Task: estimate the ML-HSE result for Li2ThS3 (#148) (remark: without LO-TO splitting).
Answer: highest phonon wavenumber at q = 0 (without LO–TO splitting) 363 cm⁻¹